Estimates, from a fitted model

For each compound: ML-estimated band gap [eV]; ML-estimated thermal expansion coefficient α [10⁻⁶/K]
Cu0.18Hf0.98Zr0.02Se2: 0.77, 10
La0.05Pr1.95SO2: 4.2, 10
Ca4SCl2: 2.3, 24
Al2InCoSb3As: 0.58, 10
TiSiOs0.1Ru1.9: 0.24, 7.6
InAs0.6Sb3.4S7: 1.6, 17
In2O16P4Sr3: 4.4, 11
Cd0.11In0.89Te0.07As0.93: 0.51, 5.8
Hg3PSe4Br: 2.3, 24
BaSn0.77Fe0.23O3: 2.7, 10
Lu1.4Yb0.6NiMnO6: 1.5, 9
Cd0.04Ba0.96CoSO (Cmcm, No. 63): 1.3, 13
EuAg2SnSe4: 1.5, 13
Cs2TeCr3O12: 1.9, 23
K2CuSb: 1.4, 36
Tl2Te6Se13: 1.1, 20
KSb3(TeO6)2: 3.8, 13
Ti0.8Sn0.2O2: 3.1, 7.4
BaS0.63Se0.37: 3.5, 14
Co4B5.4N0.6O13: 3.3, 7.8
BaK2SnS4 (I-42d, No. 122): 3.3, 22
Zr3K4Se14: 1.9, 24
Pr4S3O4: 2.6, 11
KNi0.8Zn1.2S2: 1.3, 23
Cs2SnCl0.9O0.1Br5: 2.7, 39
GeS1.52O0.48: 3.5, 9
K0.2PRb0.8S2: 2.7, 32
Tl0.08Ag0.92AlSe2: 2.5, 6.9
AgSbTe1.85S0.15: 0.39, 22
Ga1.91Fe0.09O3: 4.2, 6.8
Li3N0.03P0.97 (P63/mmc): 1.9, 22
Ge2Sb2Te2S3: 1.0, 15